Estimates from a network trained on simulations for real and hypothetical materials (not calculations)

## BiO6VZn2 (Pnma)
ML-r²SCAN+rVV10 results
effective mass of holes: 2.95 m₀